The following values are all machine-learning estimates of the named functional's results, rather than calculations or measurements. Some random noise has been added.

For a system consisting of one Li atom in an interstitial position as a nearest neighbour of C on the O sublattice in rutile SnO2, the estimated HSE06 pair binding energy (neutral charge states, negative if unbound) is 1.2 eV.
In this work, the binding energy (cost of moving the two defects far apart, all species neutral) for wurtzite GaN with the Zr_i defect sitting right next to the Bi-on-N substitution at the estimated HSE06 level is 0.5 eV.
Based on estimated HSE06, the pair binding energy (energy of the isolated neutral defects minus that of the neutral pair) for a complex of the N interstitial and F substituting for O at nearest-neighbour separation in anatase TiO2 is estimated at 2.12 eV.
Property: pair binding strength (energy by which the neutral pair lies below its separate neutral constituents); system: a single Mo adatom and a single N atom replacing S on neighbouring sites in monolayer WS2; estimated HSE06 value: about 2.55 eV.
We report the estimated HSE06 neutral binding energy (referenced to the two isolated neutral defects, positive if pairing is favoured) for one Be atom in place of a host Zr atom with an interstitial Cr atom as its nearest neighbour in Hf0.5Zr0.5O2 in hafnia's polar orthorhombic form, with Hf and Zr in alternate (001) planes as 6.5 eV.
This section concerns Y on the Cd sublattice and Si occupying one Te site in adjacent positions in the zinc-blende CdTe lattice, whose binding energy (drop in energy from two distant neutral defects to one neutral pair) in estimated HSE06 is 0.8 eV.
At the estimated HSE06 level, the pair binding energy for Mg at a site normally held by Hf and interstitial Pd on neighbouring sites in monoclinic HfO2 (remark: all defects neutral) is 5.7 eV.
The estimated HSE06 value of the neutral-state binding energy for the 1NN complex of H occupying one O site with Ta at a site normally held by Al in α-Al2O3 is 2.5 eV.
The pairing energy (isolated neutral defects minus neutral pair, positive if bound) obtained with estimated HSE06 for the 1NN complex of one Ti atom in an interstitial position with an extra Cr atom between lattice sites in BN (P63/mmc) is 1.84 eV.
For reference, the estimated HSE06 binding energy (neutral pair relative to its separate neutral parts, positive if bound) for a complex of the S vacancy and the Sr_Mo substitutional defect at nearest-neighbour separation in bulk 2H-MoS2 is 3.0 eV.
Evaluating the binding energy (energy released when two neutral defects form a neutral pair) for the nearest-neighbour pair of the Ag interstitial and an interstitial Ru atom in GaN with estimated HSE06 gives 1.4 eV.
Question: For As on the O sublattice immediately neighbouring the F-on-O substitution in bixbyite In2O3, what is the complex binding energy (sum of the two neutral formation energies minus that of the neutral pair) in estimated HSE06? Answer: about 1.0 eV.
Note that the estimated HSE06 defect binding energy (pair and separate parts all uncharged, positive means bound) for zinc-blende GaP with one Co atom in an interstitial position sitting right next to the La_Ga substitutional defect is 0.5 eV.
The defect-defect binding energy that estimated HSE06 assigns to monolayer MoTe2 with substitutional Bi on the Mo site sitting right next to an extra Hf atom on the monolayer (remark: all defects neutral) is 2.0 eV.
Within estimated HSE06, the complex binding energy (sum of the two neutral formation energies minus that of the neutral pair) for the nearest-neighbour configuration of a single Pt interstitial and an extra Ta atom between lattice sites in fluorite CeO2 comes to -0.1 eV.
With exchange and correlation described by estimated HSE06, the pairing energy (isolated neutral defects minus neutral pair, positive if bound) for Au at a site normally held by Be and the vanadium interstitial on neighbouring sites in BeO (P63mc) is 6.9 eV.
The entry for one Na atom in an interstitial position with the S interstitial as its nearest neighbour in SiO2 (P3221) records the estimated HSE06 complex binding energy (sum of the two neutral formation energies minus that of the neutral pair) as about 4.0 eV.
For the neutral-state binding energy for the Ce monovacancy and Nb substituting for Ce in adjacent positions in the CeO2 lattice, the estimated HSE06 value is 2.2 eV.
